formula & space group & theory & estimated offset of the absorption onset above the band gap [eV] \\
\hline
Na9Ge2O7 & Pca21 & ML-r2SCAN+U shifted to the HSE06 gap & 0.189 \\